{"formula": "Rb2Mn(HPO4)(H2PO4)F2", "sg": "P21", "xc": "ML-r2SCAN+U", "G-modulus [GPa]": 15.4}
{"formula": "C10H18P2MgO8", "sg": "C2", "xc": "ML-r2SCAN+rVV10", "G-modulus [GPa]": 8.4}
{"formula": "ScTaAg", "sg": "P4/nmm", "xc": "ML-DFT-r2SCAN", "G-modulus [GPa]": 46.0}
{"formula": "ordered AgCd0.5Zn0.5", "sg": "P4/mmm", "xc": "ML-r2SCAN+rVV10", "G-modulus [GPa]": 26.9}
{"formula": "ZrIr4Ag3", "sg": "P4/mmm", "xc": "ML-DFT-r2SCAN", "G-modulus [GPa]": 77}
{"formula": "Sc3B3N", "sg": "Cmcm", "xc": "ML-DFT-PBEsol", "G-modulus [GPa]": 142}
{"formula": "Zr5S2", "sg": "I4/mmm", "xc": "ML-r2SCAN+rVV10", "G-modulus [GPa]": 45.1}
{"formula": "Mg3FeSn4P16O48", "sg": "P2", "xc": "ML-DFT-r2SCAN", "G-modulus [GPa]": 25.1}
{"formula": "Pd7C5Cl4", "sg": "P-3m1", "xc": "ML-DFT-PBEsol", "G-modulus [GPa]": 21.6}
{"formula": "ZrV2Ga3Si2", "sg": "F-43m", "xc": "ML-DFT-r2SCAN", "G-modulus [GPa]": 78}
{"formula": "Y4RuTe2S", "sg": "P-3m1", "xc": "ML-r2SCAN+rVV10", "G-modulus [GPa]": 38.1}
{"formula": "LaAu3Zn2", "sg": "Cmcm", "xc": "ML-DFT-r2SCAN", "G-modulus [GPa]": 22.9}
{"formula": "C15H15Br2Cu2N3O3", "sg": "P-1", "xc": "ML-r2SCAN+rVV10", "G-modulus [GPa]": 6.6}
{"formula": "SnZrSe", "sg": "P4/nmm", "xc": "ML-r2SCAN+rVV10", "G-modulus [GPa]": 58}
{"formula": "La2AgSi2", "sg": "C2/m", "xc": "ML-DFT-r2SCAN", "G-modulus [GPa]": 39.9}
{"formula": "Ba8Y3SnS3F23", "sg": "C2", "xc": "ML-r2SCAN+rVV10", "G-modulus [GPa]": 31.2}